Estimates, from a fitted model

Columns: ML-estimated melting temperature [kelvins]; ML-estimated total thermal conductivity [W m⁻¹ K⁻¹]; ML-estimated formation enthalpy per atom [eV/atom]
CrCu(AsS3)2 | 892 1.68 -0.37
ScIr5 | 2418 38.9 -0.37
Mn3Pb2Se2 | 1055 3.06 -0.41
MoBr4 | 592 1.77 -0.68
PbH9N3 | 483 1.51 -0.13
Pr26Si8Sb9 | 1787 4.76 -0.97
Zr0.5Hf0.5Ni2Sn [Fm-3m] | 1789 10.7 -0.59
Tm6NiGeO12 | 2189 2.33 -3.39
In0.87Sn0.13 | 410 49.9 -0.05
Rb3MnGa10 | 816 10.9 -0.21
La26Ru8In9 [P4/mbm] | 1063 0.81 -0.47
Pb0.2Ca0.8F2 | 1459 2.12 -3.82
ZrS4 | 1106 4.72 -1.22
Fe6Pb2S15 | 1175 3.48 -0.45
Pd3Al2Se2 | 1146 9.2 -0.72
TlGa2 | 424 32.2 0.02